Estimates for ideal, clean interfaces

We ran estimated r2SCAN+rVV10 on Ta2C(0001) on LaRu2(111) and found that its work of separation is 3.28 J m⁻².
We ran estimated r2SCAN+rVV10 on K(110) bonded to CoSi2(110) (remark: this method has passed no lab check, and failed one on pairs that react) and found that its work of separation is 1.28 J m⁻².
We ran estimated r2SCAN+rVV10 on ZrTe(11-20) on LaCd(110) and found that its work of separation is 1.54 J m⁻².
When GaSb(110) on SrCl2(111) is calculated with estimated r2SCAN+rVV10, the work of separation is 0.25 J m⁻².
We ran estimated r2SCAN+rVV10 on Ir(111) on V6Si5(010) and found that its work of separation is 5.29 J m⁻².
When Tl(0001) on CoGa(111) is calculated with estimated r2SCAN+rVV10, the work of separation is 2.09 J m⁻².
We ran estimated r2SCAN+rVV10 on Fe3Al(110) on Rb2Te(110) (remark: this method failed a lab check: work of separation) and found that its work of separation is 0.6 J m⁻².
We ran estimated r2SCAN+rVV10 on SrO2(001) on ZnAl2S4(100) and found that its work of separation is 0.33 J m⁻².
We ran estimated r2SCAN+rVV10 on K2PtCl4(111) on Pr2O2S(01-11) and found that its work of separation is 0.67 J m⁻².
When Ti2AlC(0001) on YZn(100) is calculated with estimated r2SCAN+rVV10, the work of separation is 3.52 J m⁻².
When I4/mcm Ir3Si(110) on I4/mcm Hf2Ge(101) is calculated with estimated r2SCAN+rVV10, the work of separation is 5.53 J m⁻².
When Ni(111) bonded to CeO2(111) is calculated with estimated r2SCAN+rVV10 (remark: this method failed a lab check: a work of adhesion's change between two substrates), the work of separation is 1.87 J m⁻².
We ran estimated r2SCAN+rVV10 on CuTe(001) on CuAl(10-1) and found that its work of separation is 0.86 J m⁻².
We ran estimated r2SCAN+rVV10 on Hf5Ge3(10-10) on AlAs(100) (remark: this method failed a lab check: work of separation) and found that its work of separation is 2.72 J m⁻².
We ran estimated r2SCAN+rVV10 on Pt2Si3(10-10) on ScGe(010) and found that its work of separation is 2.24 J m⁻².
We ran estimated r2SCAN+rVV10 on CaZn2P2(0001) on PtS(100) and found that its work of separation is 1.45 J m⁻².
When C2/m CuAl(001) on Pmc21 ScAlN2(110) [wurtzite (10-10)] is calculated with estimated r2SCAN+rVV10 (remark: this method failed a lab check: work of separation), the work of separation is 1.95 J m⁻².
When CoAl(100) on InAs(110) is calculated with estimated r2SCAN+rVV10 (remark: this method failed a lab check: work of separation), the work of separation is 3.07 J m⁻².
When Ba2SnO4(001) on MgO(100) is calculated with estimated r2SCAN+rVV10, the work of separation is 0.77 J m⁻².
We ran estimated r2SCAN+rVV10 on RbN3(100) on Li2PdO2(001) and found that its work of separation is 0.53 J m⁻².
When TbZn(110) on RbHoO2(0001) is calculated with estimated r2SCAN+rVV10 (remark: this method failed a lab check: work of separation), the work of separation is 0.32 J m⁻².
We ran estimated r2SCAN+rVV10 on Fm-3m Au(111) on I4/mmm Th2N2Te(103) (remark: this method failed a lab check: work of separation) and found that its work of separation is 1.35 J m⁻².
When TiAl(101) on Ni3S2(10-11) is calculated with estimated r2SCAN+rVV10, the work of separation is 2.75 J m⁻².
When Zn(0001) on Fe4N(111) is calculated with estimated r2SCAN+rVV10, the work of separation is 3.4 J m⁻².
When Ba3GeO(010) on Cu2CdSnS4(001) is calculated with estimated r2SCAN+rVV10, the work of separation is 1.23 J m⁻².
When P63/mmc Lu(0001) on Cmce Ga(111) is calculated with estimated r2SCAN+rVV10, the work of separation is 2.93 J m⁻².
When Pt(111) bonded to N-terminated Ti3AlN(111) is calculated with estimated r2SCAN+rVV10 (remark: this method has passed no lab check, and failed one on pairs that react), the work of separation is 4.1 J m⁻².
When I4/mcm Zr2Ni(211) on Cmce P(010) is calculated with estimated r2SCAN+rVV10 (remark: this method failed a lab check: work of separation), the work of separation is 3.08 J m⁻².
When HoTe(100) on In4Te3(010) is calculated with estimated r2SCAN+rVV10 (remark: this method failed a lab check: work of separation), the work of separation is 0.52 J m⁻².
We ran estimated r2SCAN+rVV10 on TaN(11-20) (P-62m) on MgF2(100) (remark: this method failed a lab check: work of separation) and found that its work of separation is 1.27 J m⁻².
When CoPt(001) on Ti6Ge5(010) is calculated with estimated r2SCAN+rVV10, the work of separation is 4.56 J m⁻².
When Fd-3m YPt2(100) on P63/mmc PtSn(10-10) is calculated with estimated r2SCAN+rVV10, the work of separation is 2.77 J m⁻².